Output of a DFT surrogate for known or invented materials.

We ran an ML model of the study of adsorption in HSE06 (starting from r2SCAN's structures) on the (001) Pt3Fe2 surface [Cmcm] and found that its adsorption energy of O by HSE06 is 0.7 eV.
We ran ML-RPBE on the (11-21) Pd2P surface [P-62m] and found that its adsorption energy of OH by RPBE is 0.1 eV.
When the (210) PdTaSi surface [Pnma] is calculated with ML-RPBE, the adsorption energy of H by RPBE is -0.5 eV.
We ran ML-RPBE on the (10-10) Al3MnCa2 surface [P6_3/mmc] and found that its adsorption energy of OH by RPBE is -1.7 eV.
When the (0001) surface of YbHgSn2P2 [P-3m1] is calculated with an ML model of the study of adsorption in HSE06 (starting from r2SCAN's structures), the adsorption energy of H2O by HSE06 is -0.2 eV.
When the (0001) Ti8Li3B18 surface [P-6m2] is calculated with ML-r²SCAN, the adsorption energy of F by r2SCAN is -1.7 eV.
We ran ML-r²SCAN on the (101) AlSr2SiBO7 surface [P2_1] and found that its adsorption energy of H by r2SCAN is 0.7 eV.
We ran an ML model of the study of adsorption in HSE06 (starting from r2SCAN's structures) on the (01-13) Nd6O7Te2 surface [P-3m1] and found that its adsorption energy of HCOO by HSE06 is -1.8 eV.
When the (100) In2AuPd8 surface [C2/m] is calculated with ML-r²SCAN, the adsorption energy of F by r2SCAN is 0.2 eV.
We ran ML-RPBE on the (311) surface of B2O3 [Fdd2] and found that its adsorption energy of OH by RPBE is 1.6 eV.
When the (10-12) surface of ZnCo3S8 [P63/mmc] is calculated with ML-RPBE, the adsorption energy of O by RPBE is 1.2 eV.
When the (001) surface of CdIn2SnP4 [I-42m] is calculated with an ML model of the study of adsorption in HSE06 (starting from r2SCAN's structures), the adsorption energy of O by HSE06 is 0.5 eV.
We ran ML-RPBE on the (101) surface of MoO4 [Pnnm] and found that its adsorption energy of Cl by RPBE is 1.1 eV.
When the (10-2) surface of GaZr4Sn3Te2S2 [Pm] is calculated with ML-r²SCAN, the adsorption energy of F by r2SCAN is -1.9 eV.
We ran ML-RPBE on the (101) surface of SrCuSb2 [Pnma] and found that its adsorption energy of N by RPBE is 1.1 eV.
We ran ML-RPBE on the (021) Ga5CaSi3 surface [Cmcm] and found that its adsorption energy of N by RPBE is -0.1 eV.
When the (112) Zr4MgN surface [C2/c] is calculated with ML-r²SCAN, the adsorption energy of H by r2SCAN is -1.4 eV.
When the (001) Sn3CdPt4Y2 surface [P-4m2] is calculated with an ML model of the study of adsorption in HSE06+D4 (starting from r2SCAN's structures), the adsorption energy of NH3 by HSE06+D4 is -1.1 eV.
We ran ML-r²SCAN on the (212) Sn4In2Al3N6 surface [Pmmm] and found that its adsorption energy of F by r2SCAN is -1.4 eV.
When the (101) PtLaGe surface [Pnma] is calculated with ML-r²SCAN, the adsorption energy of H by r2SCAN is -0.5 eV.
When the (041) RhAg9Cu2ZnY5 surface [Pbam] is calculated with an ML model of the study of adsorption in HSE06+D4 (starting from r2SCAN's structures), the adsorption energy of COOH by HSE06+D4 is -2.4 eV.
We ran ML-RPBE on the (10-10) Fe3ZrP2 surface [P6_3/mmc] and found that its adsorption energy of C by RPBE is 1.8 eV.
When the (101) C16H14O2 surface [P2_1] is calculated with ML-r²SCAN, the adsorption energy of S by r2SCAN is 0.2 eV.
When the (001) TcNb2B2 surface [P4/mbm] is calculated with ML-RPBE, the adsorption energy of CO by RPBE is -2.5 eV.
We ran ML-RPBE on the (0001) Ga2Fe5C3 surface [R-3m] and found that its adsorption energy of N by RPBE is -0.3 eV.
We ran an ML model of the study of adsorption in HSE06+D4 (starting from r2SCAN's structures) on the (110) surface of MgNi4Si2 [I4/mcm] and found that its adsorption energy of OH by HSE06+D4 is -1.3 eV.
When the (151) RuPb3O7 surface [Cmmm] is calculated with ML-RPBE, the adsorption energy of N by RPBE is 1.8 eV.
When the (041) Ag4TaSb3PSe3 surface [Cmcm] is calculated with an ML model of the study of adsorption in HSE06+D4 (starting from r2SCAN's structures), the adsorption energy of H by HSE06+D4 is -0.2 eV.
When the (100) Ni3PdSi8 surface [Pm-3m] is calculated with ML-RPBE, the adsorption energy of H by RPBE is -0.1 eV.
When the (301) Co5Fe3Al7 surface [P4/mbm] is calculated with an ML model of the study of adsorption in HSE06+D4 (starting from r2SCAN's structures), the adsorption energy of Cl by HSE06+D4 is -1.8 eV.
When the (131) PtNi4La surface [Cmmm] is calculated with ML-r²SCAN, the adsorption energy of H by r2SCAN is -0.9 eV.
When the (103) surface of TiCu2Ge [P4/mmm] is calculated with ML-r²SCAN, the adsorption energy of N by r2SCAN is -1.6 eV.